Surrogate-model predictions

- BN [F-43m], Ba_B-Ba_B complex: ML-HSE06 pair binding energy at total charge +1 1.99 eV
- tetragonal GeO2, nearest-neighbor pair of a Ga_Ge substitution and C in place of one O atom: ML-estimated HSE06 binding energy with pair and constituents neutral 1.99 eV